A fitted model's guesses for known or invented materials:

NaGaBr4 (P2/c) was studied in ML-r²SCAN+rVV10 shifted to the HSE06 gap, where its onset of direct absorption at 10 per μm equals 5.24 eV. Within ML-r²SCAN shifted to the HSE06 gap, Ac2O2(SO4) (I-42m, #121) is found to have an onset of direct absorption at 10 per μm of 7.42 eV. C14H16N6CaO4S2 (P-1, #2) was studied in ML-r²SCAN+rVV10 shifted to the HSE06 gap, where its onset of direct absorption at 10 per μm equals 4.21 eV. Within ML-r²SCAN shifted to the HSE06 gap, SrTeO4 (C2/m, #12) is found to have an onset of direct absorption at 10 per μm of 5.21 eV. CdSiSe2S (C2221, #20) was studied in ML-r²SCAN shifted to the HSE06 gap, where its onset of direct absorption at 10 per μm equals 3.92 eV. Na2Mg3H8 (C2/m, #12) was studied in ML-r²SCAN shifted to the HSE06 gap, where its onset of direct absorption at 10 per μm equals 5.61 eV. Within ML-r²SCAN shifted to the HSE06 gap, Al2ZnNiF10 (C2/c, #15) is found to have an onset of direct absorption at 10 per μm of 8.44 eV. Y4(Te4O10)(SO4)4 (P-1, #2) was studied in ML-r²SCAN shifted to the HSE06 gap, where its onset of direct absorption at 10 per μm equals 5.67 eV. Bi2BaO4 (P4/ncc, #130) was studied in ML-r²SCAN shifted to the HSE06 gap, where its onset of direct absorption at 10 per μm equals 4.01 eV. MgCaMnO4 (Imma, #74) was studied in ML-r²SCAN+U shifted to the HSE06 gap, where its onset of direct absorption at 10 per μm equals 4.01 eV. Within ML-r²SCAN+rVV10 shifted to the HSE06 gap, Ba7SrSi4As4P4 (Pmmn, #59) is found to have an onset of direct absorption at 10 per μm of 1.79 eV. Na4Sc3IrS12 (R3, #146) was studied in ML-r²SCAN shifted to the HSE06 gap + spin-orbit coupling, where its onset of direct absorption at 10 per μm equals 2.32 eV. Cs2HfBr5Cl (I4mm, #107) was studied in ML-r²SCAN+rVV10 shifted to the HSE06 gap, where its onset of direct absorption at 10 per μm equals 4.65 eV. ZrO(Fe2O5)(FeO3) (Cc, #9) was studied in ML-r²SCAN+rVV10 shifted to the HSE06 gap, where its onset of direct absorption at 10 per μm equals 2.10 eV. K6MgTe4 (P63mc) was studied in ML-r²SCAN+rVV10 shifted to the HSE06 gap, where its onset of direct absorption at 10 per μm equals 3.61 eV. SbClF8 (Pcca) was studied in ML-r²SCAN+rVV10 shifted to the HSE06 gap, where its onset of direct absorption at 10 per μm equals 6.54 eV. Within ML-r²SCAN+rVV10 shifted to the HSE06 gap, MnH8BrN13O (P3m1) is found to have an onset of direct absorption at 10 per μm of 5.76 eV. Within ML-r²SCAN+rVV10 shifted to the HSE06 gap, C32H28N2O6S2 (P-1, #2) is found to have an onset of direct absorption at 10 per μm of 3.39 eV. C6H5O3AsSn (Cc, #9) was studied in ML-r²SCAN+rVV10 shifted to the HSE06 gap, where its onset of direct absorption at 10 per μm equals 4.75 eV. Within ML-r²SCAN+rVV10 shifted to the HSE06 gap, Fr3Ge2Cl7 (I4/mmm) is found to have an onset of direct absorption at 10 per μm of 2.60 eV. Within ML-r²SCAN+rVV10 shifted to the HSE06 gap, C8H5NiS3Se2 (P21, #4) is found to have an onset of direct absorption at 10 per μm of 1.40 eV. Within ML-r²SCAN+U shifted to the HSE06 gap, MnGe3I8 (Pmm2, #25) is found to have an onset of direct absorption at 10 per μm of 3.13 eV. Tl3CrS4 (P-43m, #215) was studied in ML-r²SCAN shifted to the HSE06 gap, where its onset of direct absorption at 10 per μm equals 1.76 eV. NpTeSH2 (P-1, #2) was studied in ML-r²SCAN+rVV10 shifted to the HSE06 gap, where its onset of direct absorption at 10 per μm equals 1.90 eV.